ML estimates for possibly hypothetical materials (not first-principles results).

With ML-r²SCAN, we obtain for BaGe2F6 [C2/c] a largest phonon band gap of 55 cm^-1.
With ML-r²SCAN, we obtain for Na9Au6SeF18 [P-1] a largest phonon band gap of 19 cm^-1.
Calculations on CdBeSe2 [Im-3m] with ML-r²SCAN yield a largest phonon band gap of 167 cm^-1.
With ML-r²SCAN, we obtain for HfFeRuRh [F-43m] a largest phonon band gap of 0 cm^-1.
With ML-r2SCAN+U+rVV10, we obtain for CsTi2Cl7 [P2/c] a largest phonon band gap of 20 cm^-1.
Calculations on La2TeMnO6 [R-3] with ML-r2SCAN+U yield a largest phonon band gap of 27 cm^-1.
Calculations on Zr2C [R-3m] with ML-r2SCAN+rVV10 yield a largest phonon band gap of 199 cm^-1.
Calculations on ZnFeSO [Pmma] with ML-r2SCAN+rVV10 yield a largest phonon band gap of 39 cm^-1.